Formula, Symmetry, Theory, Result
monoclinic MnAsSe4, C2/m, ML-r²SCAN+rVV10, plasma energy ħω_p 2.16 eV
rhombohedral Sc2AgC (scandium silver carbide), R-3m, ML-DFT-r2SCAN, plasma energy ħω_p 3.16 eV
MgTi4ZnPd4, R-3m, ML-DFT-r2SCAN, plasma energy ħω_p 2.79 eV
monoclinic La4SrTe3 (lanthanum strontium telluride), P2/c, ML-DFT-r2SCAN, Drude plasma frequency calculated with r2SCAN 2.23 eV